Surrogate-model predictions

[estimated r2SCAN+rVV10] AlB2-type YSi2(11-20) covered by antifluorite Rh2P(110): ideal work of separation (W_sep) = 2.68 J/m2
[estimated r2SCAN+rVV10] bcc Mo(100) covered by cubic Ta3Al2C(100): ideal work of separation (W_sep) = 5.93 J/m2
[estimated r2SCAN+rVV10] trigonal Zr5Te6(11-20) covered by β-Mn-type Mo3Al2C(100): ideal work of separation (W_sep) = 3.22 J/m2
[estimated r2SCAN+rVV10] ferroelectric orthorhombic ZrO2(110) covered by cubic antiperovskite K3AuO(110): ideal work of separation (W_sep) = 1.09 J/m2
[estimated r2SCAN+rVV10] α-Al(110) covered by CsCl-type ThTe(110): ideal work of separation (W_sep) = 1.75 J/m2
[estimated r2SCAN+rVV10] CaF2(110)–Pt3Sn(111) interface (remark: this method failed a lab check: a work of adhesion's change between two substrates): separation work = 0.57 J/m2
[estimated r2SCAN+rVV10] monoclinic Ga4GeO8(20-1) covered by cubic TiRu(111) (remark: this method failed a lab check: work of separation): ideal work of separation (W_sep) = 1.69 J/m2
[estimated r2SCAN+rVV10] P63/mmc Tc(10-11) on C2/c YNbO4(010) (remark: this method failed a lab check: work of separation): ideal work of separation (W_sep) = 1.38 J/m2